| Crystal | Space group | Theory | Density of states at the Fermi level with spin-orbit coupling [per eV per atom] |
|---|---|---|---|
| orthorhombic Mg$_{2}$CuSi$_{9}$Pd$_{6}$Ru$_{15}$ | Cmc2$_{1}$ | ML-r2SCAN | 0.564 |
| Co6P2PrRh10 | I4/mmm | ML-r2SCAN | 0.614 |